Machine-learning estimates for known or invented materials

[ML-r²SCAN with HSE06 band edges] V2TiTe3 in Cmc21, Te vacancy, in the growth that favours it most (remark: further charges may be stable): defect formation energy E^f for a mid-gap Fermi level = 2.63 eV
[ML-r²SCAN with HSE06 band edges] Cu2Ga2SeS3 in C2, Se-site N, in the growth that favours it most (remark: further charges may be stable): defect formation energy E^f for a mid-gap Fermi level = 1.69 eV
[ML-r²SCAN with HSE06 band edges] CaGeSiO5 in C2/c, Fe on Ge's site, in the growth that favours it most (remark: further charges may be stable): defect formation energy E^f for a mid-gap Fermi level = 0.54 eV
[ML-r²SCAN+rVV10 with HSE06 band edges] CuSi2P3 in Cc, Ni in an interstitial position, in the growth that favours it most (remark: further charges may be stable): defect formation energy E^f for a mid-gap Fermi level = 1.65 eV
[ML-r²SCAN with HSE06 band edges] SrBi2Ta2O9 (strontium bismuth tantalum oxide) in Cmc2_1, O-site C, in the growth that favours it most (remark: further charges may be stable): defect formation energy E^f for a mid-gap Fermi level = 4.10 eV
[an ML model of the study of a defect (r²SCAN, against HSE06's band edges)] ZrSn2O6 in P-31m, H in an interstitial position (remark: further charges may be stable): defect formation energy at mid-gap under the most favorable growth conditions = -0.08 eV
[ML-r²SCAN with HSE06 band edges] Cu2CdGeSe2S2 in C2, Cu-site Mg, in the growth that favours it most (remark: further charges may be stable): defect formation energy E^f for a mid-gap Fermi level = 0.57 eV
[ML-r²SCAN with HSE06 band edges] Bi25GaO39 in P1, Ga-site Si, in the growth that favours it most (remark: further charges may be stable): defect formation energy E^f for a mid-gap Fermi level = -0.33 eV
[ML-r²SCAN+rVV10 with HSE06 band edges] Ga2AlSb3 in I-4m2, Al-site Ca, in the growth that favours it most (remark: further charges may be stable): defect formation energy E^f for a mid-gap Fermi level = 1.68 eV
[ML-r²SCAN with HSE06 band edges] MgO (magnesium monoxide) in P6_3mc, Mg-site Fe, in the growth that favours it most (remark: further charges may be stable): defect formation energy E^f for a mid-gap Fermi level = 0.05 eV
[ML-r²SCAN with HSE06 band edges] Hf2WO4(PO4)2 in Pbcn, Hf-site I, in the growth that favours it most (remark: further charges may be stable): defect formation energy E^f for a mid-gap Fermi level = 1.73 eV
[ML-r²SCAN+rVV10 with HSE06 band edges] MgCd2ZnSe4 in I-4, Se-site Br, in the growth that favours it most (remark: further charges may be stable): defect formation energy E^f for a mid-gap Fermi level = 0.02 eV
[ML-r²SCAN+rVV10 with HSE06 band edges] MgCdZn2Te4 in I-42m, Mn in an interstitial position, in the growth that favours it most (remark: further charges may be stable): defect formation energy E^f for a mid-gap Fermi level = 1.42 eV
[ML-r²SCAN with HSE06 band edges] Pr5Si2O8(SeO3)3F in P-1, B on Si's site, in the growth that favours it most (remark: further charges may be stable): defect formation energy E^f for a mid-gap Fermi level = 0.09 eV
[an ML model of the study of a defect (r²SCAN, against HSE06's band edges)] K3Rb9Gd4Si8O28 in P6_3/mmc, Si-site Cu (remark: further charges may be stable): defect formation energy at mid-gap under the most favorable growth conditions = 1.45 eV
[ML-r²SCAN with HSE06 band edges] Sc2WN4 in Fd-3m, N vacancy defect, in the growth that favours it most (remark: further charges may be stable): defect formation energy E^f for a mid-gap Fermi level = 0.79 eV
[ML-r²SCAN with HSE06 band edges] Cu2O in Pn-3m, Ti on Cu's site, in the growth that favours it most (remark: further charges may be stable): defect formation energy E^f for a mid-gap Fermi level = 4.54 eV
[ML-r²SCAN with HSE06 band edges] NaMgP3O9 in P-6c2, O-site Cl, in the growth that favours it most (remark: further charges may be stable): defect formation energy E^f for a mid-gap Fermi level = 1.98 eV
[ML-r²SCAN with HSE06 band edges] SrZnO2 in Pnma, F on O's site, in the growth that favours it most (remark: further charges may be stable): defect formation energy E^f for a mid-gap Fermi level = 0.09 eV
[ML-r²SCAN with HSE06 band edges] LiHF2 in I4/mcm, Tb on Li's site, in the growth that favours it most (remark: further charges may be stable): defect formation energy E^f for a mid-gap Fermi level = 2.40 eV
[ML-r²SCAN+rVV10 with HSE06 band edges] Zn5Te4Se in Imm2, Zn vacancy, in the growth that favours it most (remark: further charges may be stable): defect formation energy E^f for a mid-gap Fermi level = 0.39 eV
[ML-r²SCAN+rVV10 with HSE06 band edges] Mg4Bi2O in I4/mmm, interstitial O, in the growth that favours it most (remark: further charges may be stable): defect formation energy E^f for a mid-gap Fermi level = 2.01 eV
[ML-r²SCAN with HSE06 band edges] Hg4Ti3O10 in Fmm2, O vacancy defect, in the growth that favours it most (remark: further charges may be stable): defect formation energy E^f for a mid-gap Fermi level = -0.18 eV
[ML-r²SCAN with HSE06 band edges] Sr2BiP3O11 in P-1, Bi vacancy defect, in the growth that favours it most (remark: further charges may be stable): defect formation energy E^f for a mid-gap Fermi level = 0.96 eV